These calculated values have been blurred a little, so none is exact.

We consider a defect pair of a substitutional gold dopant and a substitutional bismuth dopant in elemental silicon, for which the approximate DFT-HSE06 binding energy Eb (positive means attraction) for n-type limit, EF = Ec is about 0.86 eV.
Applied to a defect pair of a beryllium-on-aluminum substitution and a germanium-on-aluminum substitution in aluminium nitride, approximate DFT-HSE06 gives the binding energy Eb (positive means attraction) for (Be_Al-Ge_Al)^{2-} formed from Be_Al^{-} + Ge_Al^{-} as about -0.6 eV.
We consider 1L-MoSe2 supported on Cd(0001), for which the approximate r2SCAN+rVV10 Wad (unrelaxed) is 0.9 J/m^2.
Density functional theory with approximate DFT-HSE06 puts the binding energy Eb (positive means attraction) for p-type limit, EF = Ev for a defect pair of a germanium-on-aluminum substitution and a titanium-on-aluminum substitution in sapphire (aluminum(III) oxide) at -0.5 eV.
In the case of CuGa2 on 3C-SiC(001) (remark: this method failed its lab check), the p-type SBH from approximate r2SCAN with HSE06 band edges is 2.21 eV.
With the approximate r2SCAN+rVV10 with HSE06 band edges functional, the p-type SBH for NbP(103) on top of Ta2O5(110) (remark: this method failed a lab check: a barrier's change between two metals on one substrate) works out to about 2.7 eV.
Approximate DFT-HSE06 puts the band offset VBM(In0.5Ga0.5P) − VBM(GaAs) for the interface of In0.5Ga0.5P on GaAs(001) at about -0.3 eV.
If approximate r2SCAN+rVV10 with HSE06 band edges is used for MoTeSe on PtTeSe (remark: this method failed a lab check: barrier for holes), the resulting band offset VBM(PtTeSe) − VBM(MoTeSe) is -0.24 eV.
For In2Se3-tet on Mo0.25W0.75Te2 (remark: this method failed a lab check: barrier for holes), approximate r2SCAN+rVV10 with HSE06 band edges gives the band offset VBM(Mo0.25W0.75Te2) − VBM(In2Se3-tet) as -0.01 eV.
System: a defect pair of a carbon-on-arsenic substitution and a hydrogen interstitial defect in aluminium arsenide; functional: approximate DFT-HSE06; metastable E(2−/−) - E_VBM: 1.08 eV.
Applied to PtS2 on HfS2, approximate r2SCAN+rVV10 with HSE06 band edges gives the band offset CBM(PtS2) − CBM(HfS2) as about 0.4 eV.
As for N on O's site next to interstitial H in Cu2O (Pn-3m) (remark: the host may rearrange around H_i(-1)), the binding energy Eb (positive means attraction) for n-type limit, EF = Ec with approximate DFT-HSE06 comes out at about 0.4 eV.
In the case of interstitial Cl at the In0.5Al0.5As/In0.5Ga0.5As(001) interface (1.44·10¹⁴ at./cm²), the shift of the VBO and CBO (In0.5Al0.5As − In0.5Ga0.5As) from approximate DFT-HSE06 is 0.0 eV.
Method: approximate DFT-r2SCAN; property: 3D migration energy barrier Em; structure: N migration by the interstitial mechanism in Sc2O3 (Ia-3, bixbyite, charge +3); value: about 0.83 eV.
Note that the approximate r2SCAN+rVV10 ideal work of separation (W_sep) for CuGaTe2(110) deposited on BaZnF4(010) is about 0.1 J/m^2.
With approximate DFT-HSE06, the binding energy Eb (positive means attraction) for EF = Ev + Eg/2 for a defect pair of an antimony-on-silicon substitution and an oxygen interstitial defect in zinc-blende Si0.5Ge0.5 (F-43m, ordered mixed crystal) is about 0.23 eV.
The approximate DFT-HSE06 value of the binding energy Eb (positive means attraction) for neutral defects for Si on Ge's site next to a vacancy of O in alpha-quartz GeO2 (P3121) is about -1.26 eV.
The band offset VBM(BiTeI) − VBM(SnS) that approximate r2SCAN+rVV10 with HSE06 band edges assigns to 1L-SnS/1L-BiTeI (remark: unreliable, as it has next to no gap; this method failed a lab check: barrier for holes) is about -0.8 eV.
